| compound | space group | system | theory | result |
|---|---|---|---|---|
| Ba3ZnGa2Se7 | P2_1/c | - | an ML model of a calculation of effective masses (r2SCAN on HSE06's structure, without spin-orbit coupling) | average effective mass of holes 1.57 m₀ |
| CsRbLiAs | F-43m | - | ML-r2SCAN+rVV10 | effective hole mass 1.76 m₀ |
| Sb(TeO3)F | P2_1/m | - | ML-r2SCAN | effective hole mass 2.29 m₀ |
| SrPuH2Cl8 | C2/m | - | ML-r2SCAN+rVV10 | effective hole mass 4.9 m₀ |
| ZnIrTaO6 | P42nm | - | ML-r2SCAN | effective hole mass 4.3 m₀ |
| TlMnSnBr6 | P312 | - | ML-r2SCAN+U+rVV10 | effective hole mass 1.96 m₀ |
| Na2LiTaNb2O6 | R3m | - | ML-r2SCAN | effective hole mass 0.79 m₀ |
| SrBiSbO6 | P-31c | - | ML-r2SCAN | effective hole mass 6.6 m₀ |
| Ti3Nb2ZnSnO15 | P2/m | - | ML-r2SCAN | effective hole mass 2.57 m₀ |
| K3AuH4 | Pmmn | - | ML-r2SCAN | effective hole mass 1.52 m₀ |
| RbCoZrSe3 | P21/c | - | ML-r2SCAN | effective hole mass 2.71 m₀ |
| Sr3ZnV2O9 | C2 | - | ML-r2SCAN | effective hole mass 2.48 m₀ |
| K4Mn2Cu2SiS12 | P-1 | - | ML-r2SCAN | effective hole mass 4.4 m₀ |
| RbMgBiTePb | Pnma | - | ML-r2SCAN+rVV10 | effective hole mass 0.52 m₀ |
| C12H32S2Si4 | P-1 | - | ML-r2SCAN+rVV10 | effective hole mass 8.0 m₀ |
| NaTlInF5 | C2/c | - | ML-r2SCAN | effective hole mass 3.5 m₀ |
| ZnSnAsP | R3m | - | ML-r2SCAN | effective hole mass 0.33 m₀ |
| K2Nb3O5Cl7 | C2/c | - | ML-r2SCAN | effective hole mass 5.5 m₀ |
| CsLi2Sb | Pmmn | - | ML-r2SCAN+rVV10 | effective hole mass 0.49 m₀ |
| scandium pyrosilicate | P2_1/m | - | ML-r2SCAN+rVV10 | effective hole mass 4.0 m₀ |
| Ca2CrN3 | Cmce | - | ML-r2SCAN | effective hole mass 2.46 m₀ |
| AlF3 | C2/c | - | ML-r2SCAN | effective hole mass 6.9 m₀ |
| Tl2Se2S | Cmc2_1 | - | ML-r2SCAN+rVV10, without spin-orbit coupling, averaged at 300 K, over all directions | average effective mass of holes 0.68 m₀ |
| Mn2ScO5 | Pbam | - | ML-r2SCAN+U | effective hole mass 4.8 m₀ |
| rubidium tetrabromopalladate(II) | P4/mmm | - | ML-r2SCAN+rVV10 | effective hole mass 5.1 m₀ |
| C10H10N8Ni | P-1 | - | ML-r2SCAN+rVV10 | effective hole mass 7.7 m₀ |
| NbRhS4 | Pmn21 | carriers: holes | ML-HSE06 with spin-orbit coupling where it matters, averaged at 300 K, over all directions | avg. m_h* at the HSE06 level 1.32 m₀ |
| Be2SiTe4 | I-42m | - | ML-r2SCAN+rVV10 | effective hole mass 0.44 m₀ |
| C12H16As2 | Pc | - | ML-r2SCAN+rVV10 | effective hole mass 4.6 m₀ |
| caesium pentafluorotellurate(IV) | Pbcm | - | ML-r2SCAN+rVV10 | effective hole mass 7.6 m₀ |
| C20H18N2O8 | P-1 | - | ML-r2SCAN+rVV10 | effective hole mass 7.8 m₀ |
| Nd(HfO3)(SeO4)·3H2O | P21/m | - | ML-r2SCAN+rVV10 | effective hole mass 9.4 m₀ |